Rough figures, taken from calculations and perturbed at random.

Method: approximate HSE06 hybrid DFT; property: metastable ε(2+/+) − Ev; structure: a complex of Hf on the Y site and N on the O site (Hf_Y–N_O) in cubic Y2O3; value: 1.63 eV.
Approximate r2SCAN meta-GGA predicts the metastable ε(4+/3+) − Ev for a complex of Al on the Ga site and S on the O site (Al_Ga–S_O) in β-Ga2O3 (C2/m) (remark: the host may rearrange around Al_Ga–S_O(+4)) to be 0.6 eV.
We report the approximate HSE06 hybrid DFT metastable ε(3+/2+) − Ev for N on O's site next to interstitial H in bixbyite In2O3 (Ia-3) as about 0.96 eV.
The metastable ε(+/0) − Ev that approximate r2SCAN meta-GGA assigns to a complex of Si on the Ga site and Te on the As site (Si_Ga–Te_As) in GaAs is about 0.3 eV.
We consider a complex of Be on the B site and interstitial H (Be_B–H_i) in hexagonal BN, for which the approximate r2SCAN meta-GGA metastable ε(-/2-) − Ev is about 2.72 eV.
[approximate r2SCAN meta-GGA] The metastable ε(+/0) − Ev for a complex of Ga on the Mg site and interstitial H (Ga_Mg–H_i) in MgO is 2.98 eV.
